# Estimates from a network trained on simulations (not calculations)

formula  symmetry  functional  refractive index in the long-wavelength limit
K3RbMg4As4  Pnnm  ML-r2SCAN+rVV10 shifted to the HSE06 gap  2.54
FrLaGeO2F4  I-4m2  ML-r2SCAN shifted to the HSE06 gap  1.63
C3H10Cl2N2O4  Cmc2_1  ML-r2SCAN+rVV10 shifted to the HSE06 gap  1.60
TlYS3  Ama2  ML-r2SCAN+rVV10 shifted to the HSE06 gap  2.54
Mn2Cd2Te3Mo2Se5  Cccm  ML-r2SCAN shifted to the HSE06 gap  3.22
BaCo(InO4)(OH)  P212121  ML-r2SCAN+U shifted to the HSE06 gap  2.08
CdPbTlBr5  P2_1/c  ML-r2SCAN+rVV10 shifted to the HSE06 gap  2.08
K3Cs2AtO6  C2/m  ML-r2SCAN shifted to the HSE06 gap  1.80
Pb6VNpF16  Fm-3m  ML-r2SCAN+U+rVV10 shifted to the HSE06 gap  1.77
Rb4K3LiBr8  R-3m  ML-r2SCAN+rVV10 shifted to the HSE06 gap  1.62
AgCuReCl6  R-3  ML-r2SCAN+rVV10 shifted to the HSE06 gap  2.31
CoAg2GeS4  Pc  ML-r2SCAN shifted to the HSE06 gap  2.53